Estimates, from a fitted model

# ML-estimated band gap [electron-volts]; ML-estimated shear modulus [gigapascals]; ML-estimated Debye temperature [K]; ML-estimated enthalpy of formation [eV per atom]; ML-estimated elastic modulus E [GPa]
Eu$_{0.1}$AgCa$_{0.9}$Sb 0.65 26.8 224 -0.73 67
K2InBiTe4 0.9 12.3 151 -0.68 31
Cr$_{1.8}$Ga$_{0.2}$O$_3$ 3.3 110 680 -2.4 280
CsAlH$_4$ 6.0 5.6 189 -0.31 14
Hg$_{0.3}$Cd$_{0.7}$Te (F-43m) 0.72 14.4 149 -0.40 38
La0.08Gd0.92H3 (P-3c1) 2.5 48.2 394 -0.61 110
LiTa$_3$Bi$_{3.88}$W$_{0.12}$O$_{12}$ 3.5 50.1 312 -2.2 130
CsLi$_{0.55}$W$_{1.45}$O$_6$ 3.9 18.9 224 -2.2 49
Ho$_2$CuMnO$_6$ 1.4 74 419 -2.8 190
Eu5V3O12F 1.7 60 404 -3.2 160
Eu$_{0.99}$Sr$_{0.01}$S 1.7 36.5 272 -2.5 90
Cd$_2$SiS$_4$ 3.1 19.5 248 -0.8 52
CdInGaSe$_4$ 2.1 18.6 205 -0.71 48
Sc2Se2.98S0.02 1.5 33.6 297 -1.9 80
Cu$_3$AsO$_4$ 1.3 25.7 321 -0.9 66
K$_2$HfI$_6$ 2.6 6.2 112 -1.4 16
EuTeS$_2$ 1.0 20.5 195 -1.3 51
Ba$_2$Bi$_{0.4}$As$_{1.6}$Se$_5$ 1.3 17.4 189 -1.1 43
Cu$_2$CoGeSe$_4$ 1.3 25.7 255 -0.32 69
CdAgAsO3 2.7 21.1 238 -1.1 57
Cs$_3$LaF$_6$ (Fm-3m) 9.0 10.3 174 -3.5 28
Zn$_4$SiAs$_4$ 1.3 40.0 313 -0.28 100
RbI$_5$S$_2$ 2.0 5.5 106 -0.39 14
RbPb$_2$Br$_{4.95}$F$_{0.05}$ 3.5 8.0 118 -1.2 20
Sr$_3$Si$_{0.51}$Ge$_{0.49}$O (Imma) 0.75 31.9 297 -1.5 76
Zn$_4$Si$_3$AsHO$_{13}$ (P2$_1$/c) 5.1 38.9 454 -2.3 100
Li$_2$NiSn$_{0.1}$Si$_{2.9}$S$_8$ 2.3 18.4 323 -0.9 48
Ga$_{0.7}$In$_{0.3}$Se 1.7 17.5 196 -0.70 44
Rb$_{0.04}$K$_{1.96}$NbCuS$_4$ 2.8 10.2 210 -1.2 26
B$_6$RuSi (Cmce) 1.7 167 872 -0.19 390
HgTeCl 2.2 10.6 132 -0.46 28
Y(LiTe)3 1.8 19.8 228 -1.3 48